{"compound": "La8In9Te4As3S4", "space_group": "Pnma", "method": "ML-hybrid DFT (HSE06)", "predicted electronic band gap [eV]": 0.00}
{"compound": "LiTa2VZnFe2O12", "space_group": "P-1, #2", "method": "ML-hybrid DFT (HSE06)", "predicted electronic band gap [eV]": 3.58}
{"compound": "Na2TlInSe4", "space_group": "I-4", "method": "ML-hybrid DFT (HSE06)", "predicted electronic band gap [eV]": 1.87}
{"compound": "Ho3LaN4", "space_group": "Cmmm, #65", "method": "ML-hybrid DFT (HSE06)", "remark": "4f levels left out", "predicted electronic band gap [eV]": 0.68}
{"compound": "B3H9ClF2O2", "space_group": "P1, #1", "method": "ML-hybrid DFT (HSE06)", "predicted electronic band gap [eV]": 7.68}
{"compound": "TiTaN3", "space_group": "Ibca, #73", "method": "ML-GW (G0W0 from r²SCAN)", "predicted electronic band gap [eV]": 1.34}
{"compound": "CeI2Cl6", "space_group": "C2/c, #15", "method": "ML-hybrid DFT (HSE06)", "predicted electronic band gap [eV]": 1.30}
{"compound": "BeAuAs", "space_group": "Cmcm, #63", "method": "ML-hybrid DFT (HSE06)", "predicted electronic band gap [eV]": 0.00}